Estimates from a network trained on simulations for known or invented materials:

rhombohedral KSc$_{2}$Te$_{2}$Mo$_{6}$O$_{10}$ in #146; ML-r²SCAN; vibrational free energy (298 K) 26 meV/atom
triclinic BaLa$_{2}$(SeO$_{6}$)(O$_{2}$) in #2; ML-r²SCAN; vibrational free energy (298 K) 21 meV/atom
triclinic AuSbSe$_{4}$ in #2; ML-r2SCAN+rVV10; vibrational free energy (298 K) -50 meV/atom
Ba6In3P7 in C2/c; ML-r²SCAN; vibrational free energy (298 K) -40 meV/atom